1. Ag3NSeO3 in R3c, C substitutional on N: ML-r²SCAN with HSE06 band edges (remark: further charges may be stable) transition level ε(+1/0) measured from the VBM 0.56 eV
2. Cd2ZnTe3 in Cc, Cd self-interstitial: ML-HSE06 hybrid DFT (remark: further charges may be stable) transition level ε(+1/0) measured from the VBM 1.46 eV
3. calcium tungstate (CaWO4) in P4/nbm, O self-interstitial: ML-r²SCAN with HSE06 band edges (remark: further charges may be stable) transition level ε(+1/0) measured from the VBM 1.27 eV
4. AgGaSiS4 in I-4, Ho substitutional on Ga: ML-DD-RSH-CAM (remark: further charges may be stable; 4f levels left out) transition level ε(+1/0) measured from the VBM 0.55 eV